Estimates, from a fitted model

Columns: ML-estimated stiffness coefficient C44 [GPa]; ML-estimated coefficient of thermal conductivity [W/m·K]; ML-estimated Young's modulus [GPa]; ML-estimated Debye temperature θ_D [K]; ML-estimated enthalpy of formation ΔH_f [eV/atom]
intermetallic Ga$_{0.95}$Zn$_{0.05}$: 32.7, 46.8, 80, 287, -0.05
Sb$_{5.55}$Te$_{1.45}$Mo$_3$: 74, 3.87, 151, 278, -0.16
Rb0.04Cs0.96Br: 8.0, 0.77, 20.9, 145, -2.11
potassium calcium fluoride: 20.5, 4.44, 70, 419, -3.74
AgBiBr$_6$Rb$_2$: 7.7, 0.366, 21.6, 139, -1.22
CoH$_3$ (cobalt hydride): 62, 18.9, 172, 644, 0.09
Sn4B3Ni7: 55, 36.9, 154, 327, -0.25
Li$_3$Mn$_3$Al$_7$Si$_5$ (lithium manganese aluminum silicide): 73, 6.3, 168, 562, -0.23
KB$_{4.83}$As$_{0.84}$: 66, 17.6, 189, 675, -0.31
P-31m BaCaGd4O8: 61, 1.53, 147, 370, -3.59
Ru$_{0.84}$Mn$_{0.16}$O$_2$ (ruthenium manganese oxide): 95, 9.7, 231, 527, -1.23
intermetallic Nb$_{0.78}$Mo$_{0.22}$: 29.7, 54, 124, 294, -0.07
Zn$_2$Si (zinc silicide): 53, 8.5, 125, 413, -0.06
La$_3$CBr$_9$Cl$_3$: 10.7, 0.74, 26.1, 160, -1.92
Be$_2$Hf$_2$C$_3$ (beryllium hafnium carbide): 164, 26.7, 393, 595, -0.77
PtP (platinum phosphide): 48.1, 19.7, 157, 266, -0.57
HfZr2: 39.4, 21.0, 109, 249, -0.05
Pm-3m YbW3: 80, 25.5, 218, 268, 0.13
intermetallic Be$_2$Nb: 121, 41.6, 298, 644, -0.28
Na$_2$Zn$_2$Mo$_2$O$_7$ (sodium zinc molybdenum oxide): 39.2, 2.92, 122, 431, -1.99
CoHf$_6$O$_{13}$ (cobalt hafnium oxide): 96, 3.70, 237, 447, -3.54
intermetallic La$_{0.6}$Yb$_{0.4}$Al$_3$: 62, 22.1, 119, 373, -0.43
Hf$_{0.5}$P$_{0.5}$ (hafnium phosphide): 64, 22.8, 208, 347, -1.44
Zr$_{0.5}$Y$_{0.5}$O$_{1.893}$ (zirconium yttrium oxide): 91, 2.32, 231, 584, -3.83